# Estimates from a network trained on simulations for materials that may not exist (not calculations)

ML-PBEsol gives CuAg2Ge in Fm-3m a crystal density of 9.6 g/cm^3.